| crystal | space group | theory | result |
|---|---|---|---|
| ZrMgK₂Se₄ | No. 10 | ML-r2SCAN+rVV10 shifted to the HSE06 gap | estimated excess of the optical onset over the energy gap 0.129 eV |
| CaZnSnP₂O₈ | No. 148 | ML-r2SCAN | VB1–VB2 splitting 1.004 eV |